Machine-learning estimates, not calculations

When I-42m Zr3GeO8(101) on Pmn21 Ag3PS4(100) is calculated with ML-predicted r²SCAN+rVV10, the work of separation W_sep is 0.9 J/m2.

We ran ML-predicted r²SCAN+rVV10 on Pm-3m BaMoO3(100) on Fm-3m CaS(100) (remark: this method failed a lab check: work of separation) and found that its work of separation W_sep is 1.9 J/m2.

We ran ML-predicted r²SCAN+rVV10 on Pm-3m ZrRu(110) on Cmcm InBr(010) (remark: this method failed a lab check: work of separation) and found that its work of separation W_sep is 1.6 J/m2.

We ran ML-predicted r²SCAN+rVV10 on Ag2GeO3 (001) with a Pt (111) overlayer (remark: this method failed a lab check: work of separation) and found that its work of separation W_sep is 2.1 J/m2.

When Pm-3m Ni3Si(111) on P-3m1 Li2CeP2(0001) is calculated with ML-predicted r²SCAN+rVV10 (remark: this method failed a lab check: work of separation), the work of separation W_sep is 1.4 J/m2.

When Ca2Ge (001) with a BaCu4S3 (010) overlayer is calculated with ML-predicted r²SCAN+rVV10, the work of separation W_sep is 1 J/m2.

We ran ML-predicted r²SCAN+rVV10 on Pd13Te3 (111) with a TbMg (111) overlayer and found that its work of separation W_sep is 3.9 J/m2.

We ran ML-predicted r²SCAN+rVV10 on Mo3Al2C (100) with a TbZn (100) overlayer and found that its work of separation W_sep is 4 J/m2.

When BaBiO3 (001) with a Ti2AlC (0001) overlayer is calculated with ML-predicted r²SCAN+rVV10 (remark: this method failed a lab check: work of separation), the work of separation W_sep is 5.1 J/m2.

When orthorhombic BaTiO3 (010) with a Ge3N4 (10-10) overlayer is calculated with ML-predicted r²SCAN+rVV10, the work of separation W_sep is 1.9 J/m2.

When Cs2TeCl6 (100) with a W2B (101) overlayer is calculated with ML-predicted r²SCAN+rVV10 (remark: this method failed a lab check: work of separation), the work of separation W_sep is 0.5 J/m2.

When Fd-3m YPt2(111) on Fm-3m HfB12(111) is calculated with ML-predicted r²SCAN+rVV10, the work of separation W_sep is 4.8 J/m2.

We ran ML-predicted r²SCAN+rVV10 on K2O (111) with an InSe (0001) [P6_3/mmc] overlayer and found that its work of separation W_sep is 0.3 J/m2.

When P6/mmm NbB2(10-11) on P4/nmm BaHI(001) is calculated with ML-predicted r²SCAN+rVV10 (remark: this method failed a lab check: work of separation), the work of separation W_sep is 0.4 J/m2.

When α-W (110) with an In (001) overlayer is calculated with ML-predicted r²SCAN+rVV10, the work of separation W_sep is 2.8 J/m2.

When Im-3m Fe(110) on I-42d AgInSe2(103) is calculated with ML-predicted r²SCAN+rVV10 (remark: this method failed a lab check: work of separation), the work of separation W_sep is 2.1 J/m2.

When ScAs (100) with a ScB12 (100) overlayer is calculated with ML-predicted r²SCAN+rVV10, the work of separation W_sep is 1.8 J/m2.

We ran ML-predicted r²SCAN+rVV10 on Bi2O2S (110) with a CuAu (110) overlayer (remark: this method failed a lab check: work of separation) and found that its work of separation W_sep is 0.8 J/m2.

When VN (100) with a ZrNi3 (10-10) overlayer is calculated with ML-predicted r²SCAN+rVV10, the work of separation W_sep is 2.8 J/m2.

We ran ML-predicted r²SCAN+rVV10 on I4/mcm Ta2B(001) on Pm-3n Nb3Ge(100) and found that its work of separation W_sep is 4.6 J/m2.

We ran ML-predicted r²SCAN+rVV10 on Ba (110) on top of rock salt-type TaC (001) (remark: this method has passed no lab check, and failed one on pairs that react) and found that its work of separation W_sep is 1.4 J/m2.

We ran ML-predicted r²SCAN+rVV10 on BP (100) with a TaRuSb (110) overlayer and found that its work of separation W_sep is 3.4 J/m2.

We ran ML-predicted r²SCAN+rVV10 on BiO2 (100) with a Ca3Ti2O7 (100) overlayer and found that its work of separation W_sep is 0.8 J/m2.

When Pd5B2 (201) with a tetragonal MoO2 (100) overlayer is calculated with ML-predicted r²SCAN+rVV10, the work of separation W_sep is 1.5 J/m2.